# Values estimated by a neural network (not calculations)

Compound & Theory & Schottky barrier to the conduction band [eV] \\
\hline
Sr (001)/rock salt-structured LiF (001) interface & ML-r2SCAN+rVV10 with HSE06 band edges & 4.06 \\
Hf (0001)/scheelite-structured PbWO$_{4}$ (101) interface & ML-r2SCAN+rVV10 with HSE06 band edges & 1.21 \\